Neural-network predictions for materials that may not exist (not calculations).

ML-r²SCAN+rVV10 with HSE06 band edges predicts that P4/mmm TiAl(110) on Amm2 La4O4Se3(110), fit 2 (remark: this method failed a lab check) has an electron Schottky barrier of 0.37 eV.
ML-r²SCAN+rVV10 gives BaSr3Ca2Hf3S12 (P-1) a shear modulus of 33.8 GPa.